Properties predicted by machine learning for possibly hypothetical materials (not simulated directly).

We ran ML-DFT-r2SCAN on YCo4Al8 (P1) and found that its C12 is 69 GPa. We ran ML-DFT-r2SCAN on HfZnReAl (Pmmm) and found that its reflectance at 450 nm is 48 %. When Ti9Al6Se3O35 (I-4) is calculated with ML-DFT-HSE06, the optical anisotropy Δn is 0.08. We ran ML-r2SCAN+U shifted to the HSE06 gap on Ag2CrScN4 (Pnma) and found that its birefringence at a wavelength of 589 nm is 0.7. When BaOs4As12 (Im-3) is calculated with ML-DFT-r2SCAN, the absorption cross section per unit volume of a small sphere in water from 700 to 1350 nm is 3.4 μm²/μm³. We ran ML-r2SCAN+rVV10 on the R-3m KNdTe2(0001)/R-3m KLaTe2(10-14) interface and found that its minimum interfacial distance is 3.3 Å. When In12Co7Cu3Ge (I4/mmm) is calculated with ML-DFT-r2SCAN, the ρ × λ (best axis) is 23 ×10⁻¹⁶ Ω m². We ran ML-DFT-r2SCAN on GeNBr (Pca21) and found that its predicted minimum vertical gap between the valence and conduction bands is 3.0 eV. We ran ML-DFT-r2SCAN on Li5Tb2CdBiTe5 (P21) and found that its polaron binding energy Ep (holes) is 26 meV. We ran ML-r2SCAN+rVV10 on Rb2SrPH (P4/mmm) and found that its ΔE(VB1–VB2) is 0.01 eV. We ran ML-r2SCAN+rVV10 on RaHf2AtN3 (C2) and found that its predicted minimum direct band gap with spin-orbit coupling is 1.9 eV. When Sc2Ir4AlGe3 (P-4m2) is calculated with ML-DFT-r2SCAN, the total density of states (TDOS) at EF is 0.6 per eV per atom.